Machine-learning estimates, not calculations

film of ScGe₂ (010) [Cmcm] on RbCaF₃ (110) [Pm3̄m] | ML-estimated r2SCAN+rVV10 (remark: this method failed a lab check: work of separation) | work of separation: 1 J/m2
film of Hf (101̄0) [P6₃/mmc] on ZrIr₃ (100) [Pm3̄m] | ML-estimated r2SCAN+rVV10 | work of separation: 6 J/m2
film of Sr₂ZnN₂ (001) [I4/mmm] on K₂Se (111) [Fm3̄m] | ML-estimated r2SCAN+rVV10 | work of separation: 0.3 J/m2
film of Ta₃B₂ (111) [P4/mbm] on Sn₂S₃ (001) [Pnma] | ML-estimated r2SCAN+rVV10 (remark: this method failed a lab check: work of separation) | work of separation: 2.7 J/m2
Ru (0001) on a Ga₂O₃ (0001) (corundum type) substrate | ML-estimated r2SCAN+rVV10 (remark: this method failed a lab check: a work of adhesion's change between two substrates) | work of separation: 1.6 J/m2
Cu3Au(111) on SrF2(111) (fluorite structure) | ML-estimated r2SCAN+rVV10 (remark: this method failed a lab check: a work of adhesion's change between two substrates) | work of separation: 0.5 J/m2
film of AgScSe₂ (101̄2) [P3̄m1] on MgMoN₂ (0001) [P6₃/mmc] | ML-estimated r2SCAN+rVV10 | work of separation: 1.4 J/m2
film of Nb₅N₆ (101̄0) [P6₃/mcm] on ZnGeN₂ (010) [Pna2₁] | ML-estimated r2SCAN+rVV10 (remark: this method failed a lab check: work of separation) | work of separation: 3.2 J/m2
film of BeO (101̄0) [P6₃mc] on RbLuO₂ (0001) [R3̄m] | ML-estimated r2SCAN+rVV10 | work of separation: 0.3 J/m2
film of Os (101̄0) [P6₃/mmc] on HfC (100) [Fm3̄m] | ML-estimated r2SCAN+rVV10 | work of separation: 3.6 J/m2
Cc Cu2GeSe3(010) on Pnma SrSnO3(001) | ML-estimated r2SCAN+rVV10 | work of separation: 1.2 J/m2
Pm-3m HoRh(100) on I4/mmm Ba4As2O(101) | ML-estimated r2SCAN+rVV10 (remark: this method failed a lab check: work of separation) | work of separation: 1.7 J/m2
film of Ru₇B₃ (101̄0) [P6₃mc] on SrCaSi (100) [Pnma] | ML-estimated r2SCAN+rVV10 (remark: this method failed a lab check: work of separation) | work of separation: 2.6 J/m2
film of Au (100) [Fm3̄m] on SrS (100) [Fm3̄m] | ML-estimated r2SCAN+rVV10 (remark: this method failed a lab check: work of separation) | work of separation: 1 J/m2
Mg (0001) on a FeSi-type RhSi (110) substrate | ML-estimated r2SCAN+rVV10 (remark: this method has passed no lab check, and failed one on pairs that react) | work of separation: 2 J/m2
film of TaRu (110) [P4/mmm] on Ta₃AlC₂ (0001) [P6₃/mmc] | ML-estimated r2SCAN+rVV10 | work of separation: 5.4 J/m2
film of Ti₅Se₄ (110) [I4/m] on Ni₃S₂ (101̄1) [R32] | ML-estimated r2SCAN+rVV10 | work of separation: 1 J/m2
film of CaZn₂As₂ (0001) [P3̄m1] on MgS (100) [Fm3̄m] | ML-estimated r2SCAN+rVV10 | work of separation: 0.6 J/m2
AgMg(110) on VN(110) (rock salt structure) | ML-estimated r2SCAN+rVV10 (remark: this method has passed no lab check, and failed one on pairs that react) | work of separation: 2.3 J/m2
R-3m Y2C(10-14) on Fm-3m K2O(110) | ML-estimated r2SCAN+rVV10 (remark: this method failed a lab check: work of separation) | work of separation: 1.3 J/m2
film of Zr (101̄0) [P6₃/mmc] on CuAlSe₂ (101) [I4̄2d] | ML-estimated r2SCAN+rVV10 (remark: this method failed a lab check: work of separation) | work of separation: 2.3 J/m2
C2/m Ni3Sn4(100) on P-3m1 La2O3(0001) | ML-estimated r2SCAN+rVV10 (remark: this method failed a lab check: work of separation) | work of separation: 1.3 J/m2
film of Bi₂O₂S (021) [Pnnm] on Sr₂NBr (0001) [R3̄m] | ML-estimated r2SCAN+rVV10 | work of separation: 0.5 J/m2
film of GdSb (100) [Fm3̄m] on ScNiBi (100) [F4̄3m] | ML-estimated r2SCAN+rVV10 (remark: this method failed a lab check: work of separation) | work of separation: 1.9 J/m2
film of NdZn (100) [Pm3̄m] on TlInTe₂ (211) [I4/mcm] | ML-estimated r2SCAN+rVV10 (remark: this method failed a lab check: work of separation) | work of separation: 1.7 J/m2
film of YB₂ (101̄0) [P6/mmm] on Y₄C₅ (110) [Pbam] | ML-estimated r2SCAN+rVV10 | work of separation: 3.6 J/m2
film of RhSi (100) [P2₁3] on Re (0001) [P6₃/mmc] | ML-estimated r2SCAN+rVV10 | work of separation: 4.2 J/m2
film of Ti (0001) [P6₃/mmc] on MgGeP₂ (100) [I4̄2d] | ML-estimated r2SCAN+rVV10 (remark: this method failed a lab check: work of separation) | work of separation: 3.4 J/m2
film of Au (100) [Fm3̄m] on ZnAl₂Te₄ (100) [I4̄] | ML-estimated r2SCAN+rVV10 (remark: this method failed a lab check: work of separation) | work of separation: 1 J/m2
film of Na₂S (111) [Fm3̄m] on Al₂O₃ (011̄2) [R3̄c] | ML-estimated r2SCAN+rVV10 | work of separation: 0.5 J/m2
Pt₃Sn (111) on a N-terminated δ-MoN-type MoN (112̄0) substrate | ML-estimated r2SCAN+rVV10 (remark: this method has passed no lab check, and failed one on pairs that react) | work of separation: 1.4 J/m2
film of Cu₁₅Si₄ (100) [I4̄3d] on BAs (100) [F4̄3m] | ML-estimated r2SCAN+rVV10 (remark: this method failed a lab check: work of separation) | work of separation: 2.1 J/m2